{"compound": "orthorhombic BaGeO3(001)/cubic BN(111)A heterojunction, fit 4", "method": "ML-r2SCAN+rVV10 with HSE06 band edges", "valence band offset (BaGeO3 relative to BN) [eV]": -2.8}
{"compound": "cubic AlAs(110)/trigonal La2O2S(01-11) heterojunction, fit 2", "method": "ML-r2SCAN+rVV10 with HSE06 band edges", "valence band offset (AlAs relative to La2O2S) [eV]": 1.6}